Estimates from a network trained on simulations (not calculations).

Calculations on a film of Fm3̄m LiCl(100) on P4̄m2 HgCdTe₂(001) [zincblende (100)] with ML-r2SCAN+rVV10 with HSE06 band edges yield a valence band step from HgCdTe₂ to LiCl of -2.96 eV.

Calculations on the interchange of one Gd atom and one C atom in Gd₂(CO₃)₃ (I2₁3) (charge: 0) with ML-r2SCAN yield a formation energy of a close antisite pair of 5.06 eV.

With ML-r2SCAN, we obtain for the crystalline TiWC₂/HfO₂ interface, with 4.5 O/nm² at the interface (remark: a learned potential made the glass; this method failed a lab check) an effective workfunction Φ_eff of 4.00 eV.

Calculations on amorphous Al81N19 at 2.375 g/cm³ with ML-r2SCAN+rVV10 (remark: a learned potential made the glass) yield a modulus of elasticity in tension of 126 GPa.

With ML-HSE06, on the structure from r2SCAN+U+rVV10, we obtain for Gd₂Zn₂O₅ (Pnma) an ion-clamped dielectric constant of 3.91.

Calculations on Cd2SrCaS4 (P2/m) with ML-r2SCAN+rVV10 (remark: without LO-TO splitting) yield a highest Γ-point phonon frequency of 295 1/cm.

Calculations on Li₂Ta₂Al₃Re₂ (I4/mmm) with ML-r2SCAN yield a formation enthalpy of -0.23 eV atom⁻¹.

Calculations on Sr5Ni5Pb (P-6m2) with ML-PBEsol + SOC yield an electron-phonon resistivity at 300 K of 49 micro-ohm cm.

Calculations on La₂O₃ on 4H-SiC with ML-r2SCAN with hybrid band edges (remark: a learned potential made the glass; this method failed a lab check) yield a conduction band step from 4H-SiC to La₂O₃ of 0.02 eV.

With ML-PBEsol, we obtain for Nb2Ga2C3 (P4/mmm) a bulk modulus B0 of 207 GPa.

Calculations on cobalt rhodium oxide (Fd3̄m) with ML-PBEsol+U yield a static dielectric constant ε0 of 11.4.

With ML-r2SCAN with HSE06's shift, we obtain for La₀.₄₁Si₀.₄B₀.₁₅Zr₀.₀₄O₀.₈₆N₀.₅₇₃ glass (remark: a learned potential made the glass; this method failed a lab check) an estimated E_Tauc of 4.06 eV.